Estimates for ideal, clean interfaces

{"formula": "P63/mmc Ti2GaN(0001) on R-3m RbHoS2(0001)", "xc": "surrogate r²SCAN+rVV10", "remark": "this method failed a lab check: work of separation", "work of separation [J/m²]": 0.37}
{"formula": "thorium disulfide (001) with a Nb3Se4(11-20) overlayer", "xc": "surrogate r²SCAN+rVV10", "remark": "this method failed a lab check: work of separation", "work of separation [J/m²]": 0.77}
{"formula": "tantalum diarsenide (20-1) with a thorium mononitride (100) overlayer", "xc": "surrogate r²SCAN+rVV10", "work of separation [J/m²]": 2.37}
{"formula": "MnIr(112) with a copper(111) overlayer", "xc": "surrogate r²SCAN+rVV10", "work of separation [J/m²]": 3.36}
{"formula": "Pa-3 PtP2(100) on F-43m ZnSe(110)", "xc": "surrogate r²SCAN+rVV10", "work of separation [J/m²]": 0.91}
{"formula": "bismuth tantalate (010) with a Ru4Si3(010) overlayer", "xc": "surrogate r²SCAN+rVV10", "remark": "this method failed a lab check: work of separation", "work of separation [J/m²]": 0.62}
{"formula": "AlB2-type yttrium disilicide (10-10) with a nickel antimonide (0001) overlayer", "xc": "surrogate r²SCAN+rVV10", "work of separation [J/m²]": 3.05}
{"formula": "Ba4As2O(101) with a gold(100) overlayer", "xc": "surrogate r²SCAN+rVV10", "remark": "this method failed a lab check: work of separation", "work of separation [J/m²]": 1.28}